Compound; Symmetry; Method; Remark; Highest zone-center phonon frequency [cm-1]
O6P2Tm; P-31m, No. 162; ML-r2SCAN; without LO-TO splitting; 992